{"formula": "Mg9As2Se6", "sg": "Pc", "xc": "ML-hybrid DFT (HSE06)", "predicted energy gap including spin-orbit interaction [eV]": 2.42}